crystal & space group & case & method & remark & result \\
\hline
K₂Cd₂O₃ & P2₁/c, No. 14 & - & ML-HSE & - & ion-clamped dielectric constant 3.6 \\
C2H4Cl2Pt & P-1 & (010) surface & ML-r²SCAN+rVV10 & - & surface formation energy 0.1 J/m² \\
MoP(101̄0)/CuRhO₂(011̄2) interface & - & - & ML-r²SCAN+rVV10 with HSE06 band edges & this method failed a lab check & Schottky barrier Φn 1.2 eV \\
Tl₃V₂Sn₃AsCl₁₈ & C2, No. 5 & - & ML-r²SCAN+U+rVV10 & - & valence-band hole effective mass 4 mₑ \\